Neural-network predictions for real and hypothetical materials:

NaLi3Pa4O12 in Im-3
functional: ML-DFT-r2SCAN
me*: 5 m₀

a-Y0.7Si0.3O1.41N0.16/monolayer MoS2 interface
functional: ML-r2SCAN with hybrid band edges
remark: a learned potential made the glass; this method failed a lab check
electron injection barrier: 3.2 eV

orthorhombic YNbNi2Sn2 in Pmn21, no. 31, (100) surface plane, from the bulk band edges
functional: ML-DFT-HSE06
ionisation energy: 4.2 eV

orthorhombic SrZn2O3 in Cmc21, no. 36
functional: ML-r2SCANh
εs: 10

amorphous Ge36Si17Se47
functional: ML-r2SCAN+D3
remark: a learned potential made the glass
formation energy per atom (ΔEf): -0.1 eV per atom

Hf2Au contact to ZnO(0001)
functional: ML-DFT-r2SCAN
energy per unit interface area: -4.5 J m⁻²

hexagonal Ta4GeB2As in P-6m2, no. 187
functional: ML-DFT-r2SCAN
predicted Eg: 0.0 eV

monoclinic MgSiAsP in Cc, no. 9
functional: ML-DFT-r2SCAN
effective hole mass: 0.5 m₀

HfRhIrPt in Pmmm
functional: ML-DFT-r2SCAN
modulus of rigidity: 152 GPa

crystalline Hf3TaN4/a-HfSiO4 gate stack
functional: ML-DFT-r2SCAN
remark: a learned potential made the glass; this method failed a lab check
effective metal work function: 4.9 eV

rhombohedral CsOs in R-3m, no. 166, (0001) surface plane
functional: ML-DFT-r2SCAN
Ead of F using r²SCAN: -1.9 eV

Zn0.625Mg0.375S0.5625Se0.4375/GaAs heterojunction on GaAs(110)
functional: ML-HSE06 with spin–orbit coupling
remark: this method failed a lab check
VBM of Zn0.625Mg0.375S0.5625Se0.4375 relative to GaAs: -1.6 eV

triclinic CsNpSn12P3S12 in P1, no. 1
functional: ML-r2SCAN+rVV10
predicted Eg: 0.7 eV

amorphous As21Te39Se40
functional: ML-DFT-HSE06
remark: a learned potential made the glass
predicted band gap Eg excluding band-tail states: 1.6 eV

K3LiV2O7 in C2221
functional: ML-DFT-r2SCAN
optical dielectric constant: 2.8

amorphous Ga2O3-P2O5-Al2O3 (molar ratio 67:23:10)
functional: ML-r2SCAN+rVV10
remark: a learned potential made the glass
modulus of elasticity: 86 GPa

AlF3(01−12) with a V(110) overlayer
functional: ML-r2SCAN+rVV10 with HSE06 band edges
n-type barrier height: 3.1 eV

amorphous SnO2-Al2O3-MgO (molar ratio 80.9:12.4:6.7)
functional: ML-r2SCAN+rVV10
remark: a learned potential made the glass
ρ: 5.9 g/cm^3

orthorhombic Cr2InF6 in Pnnm, no. 58
functional: ML-DFT-r2SCAN
effective hole mass: 11 m₀

RbCl(100) with a KCl(100) overlayer
functional: ML-r2SCAN+rVV10 with HSE06 band edges
VBM of KCl relative to RbCl: 0.0 eV

monoclinic FrNp20HTe8 in Pm, no. 6
functional: ML-r2SCAN+rVV10
bulk modulus: 50 GPa

Ca5Au4In in P4/mmm
functional: ML-DFT-r2SCAN
bulk modulus: 51 GPa

rhombohedral LaNi4InSn2 in R-3m, no. 166
functional: ML-DFT-r2SCAN
formation energy from the elements: -0.3 eV per atom

tetragonal BaLa2ZnO5 in I4/mcm, no. 140, (102) surface plane, from the bulk band edges
functional: ML-DFT-HSE06
ionisation energy: 4.9 eV

trigonal WRe2C in P3m1, no. 156, (11-20) surface plane
functional: ML-DFT-r2SCAN
Ead of F using r²SCAN: -1.7 eV

Cr2RuS5 in C2/c
functional: ML-r2SCAN+rVV10
predicted Eg: 0.2 eV

BiS bilayer
functional: ML-r2SCAN+rVV10
remark: this method failed a lab check
work of adhesion: 0.36 J m⁻²

monoclinic Ti7Ir10Si3 in Cm, no. 8, (001) surface plane
functional: ML-RPBE
RPBE adsorption energy of H: -0.5 eV

orthorhombic BeGa2SiN4 in C2221, no. 20
functional: ML-DFT-r2SCAN
effective hole mass: 1.1 m₀

AgTaO3/Sr0.5Pb0.5ZrO3 heterojunction on Ca0.5Pb0.5HfO3(001)
functional: an ML model of a dielectric-dependent hybrid with spin–orbit coupling
remark: this method failed a lab check
CBM of Sr0.5Pb0.5ZrO3 relative to AgTaO3: 1.3 eV

Pm-3n W(110) on F-43m GaP(110)
functional: ML-r2SCAN+rVV10 with HSE06 band edges
remark: this method failed a lab check
n-type barrier height: 1.1 eV

amorphous Ta2O5-TiO2-ZrO2 (molar ratio 30.7:56.2:13.1)
functional: ML-r2SCAN with HSE06's shift
remark: a learned potential made the glass; this method failed a lab check
predicted Tauc gap: 4.3 eV